Machine-learning estimates, not calculations

crystal  method  remark  result
K2PtCl4(111) covered by Cu2CdSiS4(110)  ML-r2SCAN+rVV10  -  work per unit area to separate the interface into two free surfaces 0.3 J m-2
P3112 V6C5(0001) on P-31m Ta2N(0001)  ML-r2SCAN+rVV10  -  work per unit area to separate the interface into two free surfaces 7.1 J m-2
InF3(10-14) covered by NdRhO3(100)  ML-r2SCAN+rVV10  -  work per unit area to separate the interface into two free surfaces 2.4 J m-2
Fm-3m NbN(100) on R-3m NaRhO2(10-14)  ML-r2SCAN+rVV10  this method failed a lab check: work of separation  work per unit area to separate the interface into two free surfaces 2.7 J m-2
MgSe(100) covered by CoSi(110)  ML-r2SCAN+rVV10  this method failed a lab check: work of separation  work per unit area to separate the interface into two free surfaces 0.5 J m-2
Gd3BiO3(100) covered by Ag2SO4(011)  ML-r2SCAN+rVV10  -  work per unit area to separate the interface into two free surfaces 1.8 J m-2
I4/mmm Mn2Au(001) on R-3c Ni3C(10-14)  ML-r2SCAN+rVV10  -  work per unit area to separate the interface into two free surfaces 4 J m-2
KErS2(10-14) covered by PtCoO2(01-12)  ML-r2SCAN+rVV10  this method failed a lab check: work of separation  work per unit area to separate the interface into two free surfaces 0.9 J m-2
SrSe(100) covered by Pb(100)  ML-r2SCAN+rVV10  this method failed a lab check: work of separation  work per unit area to separate the interface into two free surfaces 0.4 J m-2
hexagonal C(0001) covered by Mo2N(001)  ML-r2SCAN+rVV10  -  work per unit area to separate the interface into two free surfaces 0.8 J m-2
ZrS3(001) covered by La2BiO2(103)  ML-r2SCAN+rVV10  this method failed a lab check: work of separation  work per unit area to separate the interface into two free surfaces 0.7 J m-2
β-Co(100) covered by Ta4N5(100)  ML-r2SCAN+rVV10  -  work per unit area to separate the interface into two free surfaces 2.7 J m-2
NiAl(110) on CaTiO3(100) (orthorhombic perovskite structure)  ML-r2SCAN+rVV10  this method failed a lab check: a work of adhesion's change between two substrates  reversible work per unit area to separate the interface into two free surfaces 1.3 J m-2
Fe3C(010) covered by VB(010)  ML-r2SCAN+rVV10  -  work per unit area to separate the interface into two free surfaces 5.5 J m-2
RbSmO2(10-14) covered by NaInSe2(01-12)  ML-r2SCAN+rVV10  -  work per unit area to separate the interface into two free surfaces 0.5 J m-2
KF(100) covered by LuRh2(111)  ML-r2SCAN+rVV10  this method failed a lab check: work of separation  work per unit area to separate the interface into two free surfaces 1 J m-2